Machine-learning estimates for possibly hypothetical materials (not simulated directly).

ML-r2SCAN+rVV10 with HSE06 band edges predicts that Tl(0001) on MgTiO3(0001) (ilmenite structure) has an electron injection barrier of 1.63 eV.

ML-r2SCAN+rVV10 predicts that amorphous Zn38Mg33Si19Ag10 oxide (remark: a learned potential made the glass) has a ρ of 4.24 g/cm3.

ML-r2SCAN on a learned potential's paths predicts that germanium diffusion via vacancies in SbGe7 (space group P-43m, no. 215) (path: the easiest) has a migration energy of 0.50 eV.

ML-DFT (r2SCAN) gives CsRh9AgGeAs2 (space group Amm2, no. 38) a bulk modulus B of 87 GPa.